Machine-learned estimates follow: all values approximate what the named method would give, and none is a calculation or measurement. Some random noise has been added.

For a pair made of an interstitial Ta atom and a Br atom occupying a N lattice site in GaN, the binding energy for neutral pair from neutral constituents (energy cost of separating the pair) expected from ML-estimated hybrid DFT (HSE06) is -0.5 eV.
System: Zr_i-Bi_W in 2H-WSe2 (P63/mmc, No. 194); functional: ML-estimated hybrid DFT (HSE06); complex binding energy (neutral defects, positive if bound): about 1.92 eV.
Estimated association energy (neutral defects, > 0 is attractive) for Co in an interstitial position neighboring Cl in an interstitial position in sinoite (Si₂N₂O) (ML-estimated hybrid DFT (HSE06)): 4.40 eV.
For reference, the ML-estimated hybrid DFT (HSE06) Eb for neutral pair from neutral constituents (positive = bound) for a vacancy of O next to interstitial Mn in monoclinic ZrO2 (P21/c) is 1.5 eV.
If ML-estimated hybrid DFT (HSE06) is used for the Ti_i–N_O pair in rutile GeO2, the resulting pair binding energy (neutral defects, positive = bound) is 3.84 eV.
Method: ML-estimated hybrid DFT (HSE06); property: complex binding energy (neutral defects, isolated defects minus complex); structure: Ag on Be's site next to As on O's site in bromellite (BeO); value: 1.9 eV.
For a vacancy–La defect pair (Va(Sn)–La(Sn)) in α-stannous oxide, the ML-estimated hybrid DFT (HSE06) binding energy for neutral defects (isolated defects minus complex) is about 0.48 eV.
The binding energy of the complex (neutral defects, positive = bound) obtained with ML-estimated hybrid DFT (HSE06) for the Cu–Ti complex (Cu_Zr–Ti_i) in monoclinic O2Zr is 7.20 eV.
In this work, the binding energy E$_b$ (energy released on pairing) for neutral defects for Br on As's site next to F on As's site in zinc-blende GaAs (F-43m) at the ML-estimated hybrid DFT (HSE06) level is about 1.3 eV.
For an oxygen vacancy defect complexed with oxygen-site bismuth (Vac_O–Bi_O) in beta-Ga₂O₃ (No. 12), ML-estimated hybrid DFT (HSE06) gives the E_bind (positive means attraction) for neutral pair from neutral constituents as 1.7 eV.
Question: For interstitial B next to interstitial Na in Si2N2O (Cmc21), what is the pair binding energy (positive = bound) for neutral defects in ML-estimated hybrid DFT (HSE06)? Answer: 1.8 eV.
The association energy for neutral pair from neutral constituents (positive if bound) for Li on Ga's site next to interstitial Na in zinc-blende GaP (F-43m), according to ML-estimated hybrid DFT (HSE06), is 2.48 eV.
In the case of the Sb–S complex (Sb<sub>O</sub>–S<sub>O</sub>) in sinoite (disilicon dinitride oxide), the binding energy (positive if they attract) (between neutral defects) from ML-estimated hybrid DFT (HSE06) is -0.6 eV.
What does ML-estimated hybrid DFT (HSE06) give for the pair binding energy (neutral defects, energy cost of separating the pair) of H on As's site next to Pd on Ga's site in CuAu-I ordered InGaAs2 (P-4m2, an ordered alloy)? 1.2 eV.
The table lists the ML-estimated hybrid DFT (HSE06) binding energy Eb (positive = bound) for neutral pair from neutral constituents for a pair made of bismuth at the gallium position and the oxygen interstitial in alpha-GaN as 2.7 eV.
ML-estimated hybrid DFT (HSE06) puts the binding energy (positive if they attract) (between neutral defects) for a sulfur monovacancy paired with a substitutional tellurium impurity at the sulfur site in molybdenite (MoS2) (#194) at 0.54 eV.
